Values estimated by a neural network for materials that may not exist (not simulated directly):

ML-DFT-r2SCAN gives Cs3La2H13OsRu (Fm-3m, No. 225) (at 300 K) a κ_lat without phonon-isotope scattering of 3.8 W/m-K. ML-DFT-r2SCAN gives BiBa2SbO6 (R-3, No. 148) (at 300 K) a κ_lat without phonon-isotope scattering of 1.45 W/m-K. ML-r²SCAN+rVV10 predicts that AlScMgSiN4 (C2, No. 5) (temperature: 300) has a lattice contribution to the thermal conductivity at room temperature (directional average, single isotope per element, r2SCAN + BTE) of 43 W/m-K. ML-DFT-r2SCAN gives ZnCs2Si4 (Fddd, No. 70) (temperature: 300) a lattice contribution to the thermal conductivity at room temperature (directional average, single isotope per element, r2SCAN + BTE) of 0.56 W/m-K. ML-r²SCAN+rVV10 predicts that GaZr3Li6NaRb6Te14 (P-6m2, No. 187) (temperature: 300) has a lattice contribution to the thermal conductivity at room temperature (directional average, single isotope per element, r2SCAN + BTE) of 0.73 W/m-K. ML-r²SCAN+rVV10 predicts that Y3Ga3TiS8 (R-3m) (at 300 K) has a κ_lat without phonon-isotope scattering of 1.03 W/m-K. ML-r²SCAN+rVV10 predicts that Be2ZnS3 (P-1, No. 2) (temperature: 300) has a lattice contribution to the thermal conductivity at room temperature (directional average, single isotope per element, r2SCAN + BTE) of 19.2 W/m-K. ML-r²SCAN+rVV10 predicts that AlInCu2Te4 (I-42m, No. 121) (temperature: 300) has a lattice contribution to the thermal conductivity at room temperature (directional average, single isotope per element, r2SCAN + BTE) of 9.3 W/m-K. ML-r²SCAN+rVV10 predicts that Ba3SrLaNpGeO10 (P21/m) has a lattice contribution to the thermal conductivity at room temperature (directional average, single isotope per element, r2SCAN + BTE) of 1.19 W/m-K. ML-DFT-r2SCAN gives Fe3ScO5 (C2/m, No. 12) (temperature: 300) a lattice contribution to the thermal conductivity at room temperature (directional average, single isotope per element, r2SCAN + BTE) of 9.2 W/m-K. ML-DFT-r2SCAN gives V2SrSiO8 (P-3, No. 147) (at 300 K) a κ_lat without phonon-isotope scattering of 2.31 W/m-K. ML-DFT-r2SCAN gives Th2VAs24PRu9 (P-1) (at 300 K) a κ_lat without phonon-isotope scattering of 4.8 W/m-K. ML-DFT-r2SCAN gives Nb3La2BO12 (C2/c, No. 15) (temperature: 300) a lattice contribution to the thermal conductivity at room temperature (directional average, single isotope per element, r2SCAN + BTE) of 2.20 W/m-K. ML-DFT-r2SCAN gives UPm6O12 (R-3m, No. 166) (at 300 K) a κ_lat without phonon-isotope scattering of 5.2 W/m-K. ML-DFT-r2SCAN gives TiCaTeO6 (P-31c, No. 163) (at 300 K) a κ_lat without phonon-isotope scattering of 7.1 W/m-K. ML-DFT-r2SCAN predicts that AlLiTe2 (I-42d, No. 122) (temperature: 300) has a lattice contribution to the thermal conductivity at room temperature (directional average, single isotope per element, r2SCAN + BTE) of 7.3 W/m-K. ML-DFT-r2SCAN gives LiB3S5 (Cmc21, No. 36) (temperature: 300) a lattice contribution to the thermal conductivity at room temperature (directional average, single isotope per element, r2SCAN + BTE) of 8.4 W/m-K. ML-DFT-r2SCAN gives Zr2BSO4 (R3, No. 146) (at 300 K) a κ_lat without phonon-isotope scattering of 6.5 W/m-K. ML-r²SCAN+rVV10 predicts that NbCu3Te3S (R3m, No. 160) (temperature: 300) has a lattice contribution to the thermal conductivity at room temperature (directional average, single isotope per element, r2SCAN + BTE) of 5.9 W/m-K. ML-r²SCAN+rVV10 predicts that AlGaAsP (I212121, No. 24) (at 300 K) has a κ_lat without phonon-isotope scattering of 35 W/m-K. ML-r²SCAN+rVV10 gives Te3AsP3 (P-3m1) (at 300 K) a κ_lat without phonon-isotope scattering of 2.21 W/m-K. ML-DFT-r2SCAN predicts that GaLuO3 (R-3c, No. 167) (at 300 K) has a κ_lat without phonon-isotope scattering of 4.4 W/m-K. ML-DFT-r2SCAN predicts that In2Zn3Te6 (R3, No. 146) has a lattice contribution to the thermal conductivity at room temperature (directional average, single isotope per element, r2SCAN + BTE) of 3.3 W/m-K. ML-DFT-r2SCAN gives Ba3Be2Sn2Sb2As3P (C2) (at 300 K) a κ_lat without phonon-isotope scattering of 1.42 W/m-K.